At the ML-r2SCAN level, YbNb₁₀Cr₂Ru₁₀ (Fd-3m) shows a stiffness matrix element C44 of 78.4 GPa.

According to ML-r2SCAN, Ti₂InNi₆Sn₃Ge (P-4) has a stiffness matrix element C44 of 59.0 GPa.

According to ML-r2SCAN, YAu5Ag4 (P-3) has a stiffness matrix element C44 of 24.9 GPa.

At the ML-r²SCAN and HSE06 level, Nd₃Gd₅O₁₂ (I2₁2₁2₁) shows a stiffness matrix element C44 of 62.3 GPa.